Properties predicted by machine learning for materials that may not exist (not simulated directly)

La9Y19In6Ag4 [R3m]
functional: ML-r2SCAN meta-GGA
intrinsic resistivity at 300 K: 222 μΩ·cm

V3AlBi [P1]
functional: ML-r2SCAN meta-GGA
intrinsic resistivity at 300 K: 151 μΩ·cm

RhLaBa [R-3m, No. 166]
functional: ML-PBEsol+SOC
intrinsic resistivity at 300 K: 48 μΩ·cm

PdHf6Sb2 [P-62m, No. 189]
functional: ML-r2SCAN meta-GGA
intrinsic resistivity at 300 K: 45.1 μΩ·cm

Sc2AgIn [Fm-3m]
functional: ML-r2SCAN meta-GGA
intrinsic resistivity at 300 K: 38.8 μΩ·cm

LaSbP2 [Cm, No. 8]
functional: ML-r2SCAN meta-GGA
intrinsic resistivity at 300 K: 79 μΩ·cm

Cr5Cu3N [P63/mcm]
functional: ML-r2SCAN meta-GGA
intrinsic resistivity at 300 K: 88 μΩ·cm

Ir2La2Ge2C [C2/m, No. 12]
functional: ML-r2SCAN meta-GGA
intrinsic resistivity at 300 K: 55 μΩ·cm

RhSe [P6_3/mmc, No. 194]
functional: ML-r2SCAN meta-GGA
intrinsic resistivity at 300 K: 32.7 μΩ·cm

Zn3Ti2Ca [P6/mmm, No. 191]
functional: ML-r2SCAN meta-GGA
intrinsic resistivity at 300 K: 64 μΩ·cm

MgGe2 [R-3m, No. 166]
functional: ML-DFT (PBEsol)
intrinsic resistivity at 300 K: 28.2 μΩ·cm

YRh2Sn2C [P-3m1]
functional: ML-r2SCAN meta-GGA
intrinsic resistivity at 300 K: 31.5 μΩ·cm

Fe15Cr2Tb2 [R-3m, No. 166]
functional: ML-DFT (PBEsol)
intrinsic resistivity at 300 K: 51 μΩ·cm

Cd2Pt5U [P4/mmm, No. 123]
functional: ML-r2SCAN meta-GGA
intrinsic resistivity at 300 K: 18.3 μΩ·cm

TiAl2TlCu5Si [Pmma]
functional: ML-DFT (PBEsol)
intrinsic resistivity at 300 K: 22.8 μΩ·cm

BiTi2SrC7 [R-3m, No. 166]
functional: ML-r2SCAN meta-GGA
intrinsic resistivity at 300 K: 23.7 μΩ·cm

Cu4Zn2Zr6Mg3 [Fm-3m, No. 225]
functional: ML-r2SCAN meta-GGA
intrinsic resistivity at 300 K: 115 μΩ·cm

ScTe2S [P2_1/m, No. 11]
functional: ML-r2SCAN meta-GGA
intrinsic resistivity at 300 K: 26.8 μΩ·cm

Ni2HfAs2 [I4/mmm, No. 139]
functional: ML-PBEsol+SOC
intrinsic resistivity at 300 K: 41.9 μΩ·cm

La12Co6Ge [Im-3]
functional: ML-DFT (PBEsol)
intrinsic resistivity at 300 K: 194 μΩ·cm

InPt6Au [Fm-3m, No. 225]
functional: ML-r2SCAN meta-GGA
intrinsic resistivity at 300 K: 16.6 μΩ·cm

SnSc6S5 [R3c, No. 161]
functional: ML-r2SCAN meta-GGA
intrinsic resistivity at 300 K: 60 μΩ·cm

Zr4As3 [I-43d]
functional: ML-r2SCAN meta-GGA
intrinsic resistivity at 300 K: 111 μΩ·cm

PtPd14Mn [Amm2, No. 38]
functional: ML-r2SCAN meta-GGA
intrinsic resistivity at 300 K: 16.5 μΩ·cm